Estimates for ideal, clean interfaces

Calculations on cubic HoTe(100)/cubic CdS(110) with surrogate r²SCAN+rVV10 (remark: this method failed a lab check: work of separation) yield an ideal work of separation of 0.8 J/m2.
Calculations on I41/amd Sn(100) on P6/mmm TiB2(10-11) with surrogate r²SCAN+rVV10 yield an ideal work of separation of 1.9 J/m2.